Crystal  Space group  Case  Method  Remark  Result
amorphous Si74Zr21Ba5 oxynitride with 18% N  -  -  ML-r2SCAN+rVV10  a learned potential made the glass  energy of formation from the elements -2.73 eV atom⁻¹
KLiSbBr6  P312  -  ML-r2SCAN+rVV10  -  isotropic average of the lattice thermal conductivity tensor at 300 K without isotopic disorder (phonon Boltzmann equation, r2SCAN meta-GGA) 0.51 W/m-K
ZnMg2S3  Cc, No. 9  -  ML-r2SCAN+rVV10, without spin-orbit coupling, over all directions  -  effective mass of electrons 0.265 mₑ
Ba0.5Ca0.5Zr0.5Hf0.5O3/SrHf0.75Zr0.25O3, (001) orientation, at the in-plane lattice constant of NdGaO3  -  -  an ML model of a dielectric-dependent hybrid + spin-orbit coupling  this method failed a lab check  valence band step from SrZr0.25Hf0.75O3 to Ba0.5Ca0.5Zr0.5Hf0.5O3 0.04 eV
Cu6AlBe2Mg9  Fd-3m, No. 227  -  ML-DFT (r2SCAN)  -  ΔHf -0.08 eV atom⁻¹
a-Ge13As10Te77  -  -  ML-r2SCAN+rVV10  a learned potential made the glass  Young modulus 19.1 GPa
1L-BiOI/Os(10-10)  -  -  ML-r2SCAN+rVV10 with HSE06 band edges  this method failed a lab check  Schottky barrier to the conduction band -0.44 eV
W5LaB18  P3m1, No. 156  -  ML-DFT (r2SCAN)  -  ΔHf -0.31 eV atom⁻¹
Be5Te4Se  P2_1/m, No. 11  -  ML-r2SCAN+rVV10  without LO-TO splitting  highest phonon wavenumber at q = 0 (without LO–TO splitting) 581 1/cm
Sc3Pd4P4  Immm  -  ML-DFT (r2SCAN)  -  estimated band-gap energy 0.00 eV
GaN  P63mc  (11-20) surface  ML-DFT (r2SCAN)  -  IP 6.00 eV
Cu3Sr5  P4/mmm, No. 123  -  ML-DFT (r2SCAN)  -  bulk modulus B0 21.9 GPa
amorphous Ge37Ga13As5S45  -  -  ML-hybrid DFT (HSE06)  a learned potential made the glass  estimated band gap excluding tail states 2.01 eV
Rb6HI5  C2/m  -  ML-r2SCAN+rVV10  -  ΔHf -1.46 eV atom⁻¹
Ca2SnSe3  Immm  interstitial Se  ML-r2SCAN+rVV10 with HSE06 band edges  further charges may be stable  (+/0) thermodynamic transition level above the valence band edge 0.04 eV
In0.25Ga0.75As0.9375P0.0625/Al0.8125In0.1875As, (110) orientation, at the in-plane lattice constant of GaAs  -  -  ML-HSE06 + spin-orbit coupling  this method failed a lab check  conduction band step from In0.25Ga0.75As0.9375P0.0625 to In0.1875Al0.8125As 0.25 eV
SrTiO3(100) (Pm-3m)/Pr2O2Te(103) (I4/mmm) heterostructure  -  -  ML-r2SCAN+rVV10 with HSE06 band edges  4f levels left out  valence band step from Pr2O2Te to SrTiO3 -2.44 eV
film of Pt(111) on rutile-structured TiO2(100)  -  -  ML-r2SCAN+rVV10 with HSE06 band edges  -  Schottky barrier to the conduction band 0.58 eV
CaZr4O9  C2/m  -  ML-hybrid DFT (HSE06)  -  ion-clamped dielectric constant 4.11
TiRhAs  F-43m  (110) surface  ML-DFT (r2SCAN)  -  IP 4.19 eV
amorphous Sn75Si25 oxide  -  -  ML-r2SCAN+rVV10  a learned potential made the glass  material density 5.44 g/cc
a-Ge27Sb21Se52  -  -  ML-DFT (r2SCAN)  a learned potential made the glass  low-frequency dielectric constant 21.2
amorphous 84CaO·16ZrO2  -  -  ML-r2SCAN+rVV10  a learned potential made the glass  material density 3.33 g/cc
GaP/In0.25Al0.75As on InP(001)  -  -  ML-HSE06 + spin-orbit coupling  this method failed a lab check  valence band step from In0.25Al0.75As to GaP 0.30 eV